Throughout this document, values are a machine-learned model's estimates of what the named functional would produce, not calculations or measurements. Some random noise has been added.

For the Fe(110)/NiGe(210) junction incorporating H at a coverage of 0.60 ML (remark: not checked against measurements), the work of separation (relaxed separated slabs minus the joined interface, per unit area, with the impurity on its preferred side) expected from ML-r2SCAN is 2.18 J m-2.
As for Ir(111) on baddeleyite-type ZrO2(-111) with 4.5 atoms of Mg per square nanometre between them (remark: this method failed a lab check: a work of adhesion's change between two substrates), the relaxed separation energy per unit area with ML-r2SCAN+rVV10 comes out at 1.7 J m-2.
The ML-r2SCAN data give the separation energy per unit area (after relaxation, impurity kept on the side that minimizes the energy) for Au(111) deposited over Cr at a coverage of 0.15 ML on RuO2(100) (remark: not checked against measurements) as 0.4 J m-2.
When an interface holding O at 10.2 atoms per nm² between Pd(001) and W2C(111) (remark: not checked against measurements) is treated with ML-r2SCAN, the work of adhesion (energy per area to part the interface into relaxed surfaces, leaving the impurity where the energy is lower) is 1.0 J m-2.
Here the relaxed separation work for an overlayer of TiN(001) on Pd2Si(11-21) with 1/2 ML of B at the buried interface (remark: not checked against measurements) is given by ML-r2SCAN as 1.72 J m-2.
Going by ML-r2SCAN, the relaxed interfacial work of separation for TiAl(101) on La2SiO5(-101) with 1.00 ML of C where the two meet (remark: not checked against measurements) should be 0.99 J m-2.
Note that the ML-r2SCAN interfacial work of separation for Li(110)/AlN(11-20) with a sheet density of 1.1e15 Cl atoms per cm² between film and substrate (remark: not checked against measurements) is 1.4 J m-2.
